Formula, Space group, System, Method, Remark, Result
CdTlKBr6, P312, -, ML-r2SCAN+rVV10, -, estimated band gap 1.98 eV
ZrTl2I4Cl2, C2/m, -, ML-DFT-HSE06, -, estimated band gap 2.57 eV
K10Ge3S6N4O13, P2_1/c, -, ML-DFT-HSE06, -, estimated band gap 4.17 eV
amorphous SiO2/HfO2 with an oxide layer of 75% Pm and 25% Nb, -, -, ML-DFT-r2SCAN, a learned potential made the glass; this method failed a lab check; the HfO2 is largely crystalline, threshold shift -0.404 V
Li(110)–matlockite-structured LaOCl(001) interface, -, -, ML-r2SCAN+rVV10 with HSE06 band edges, -, electron barrier 0.57 eV
In2Te2Se, Cc, -, ML-r2SCAN+rVV10, without LO-TO splitting, top optical phonon 216 cm-1
MoAl5 on 3C-SiC(001), -, -, ML-r2SCAN with HSE06 band edges, this method failed a lab check, electron barrier 0.47 eV
Li6O2Te, Pnma, "neutral missing lithium atom, Li-rich chemical potentials", ML-DFT-r2SCAN, -, defect formation energy 2.42 eV
TiFeN2, Fd-3m, -, ML-DFT-r2SCAN, -, estimated band gap 0.00 eV
RuAl(110) (Pm-3m)/Ba2PdF6(100) (Cmce) interface, -, -, ML-r2SCAN+rVV10 with HSE06 band edges, this method failed a lab check, electron barrier 1.12 eV
MgPd/CdZnTe2(001) contact, -, -, ML-DFT-r2SCAN, -, interface energy 0.42 J/m²
SiC, Pnma, (100) surface, ML-DFT-r2SCAN, -, ionization energy 5.29 eV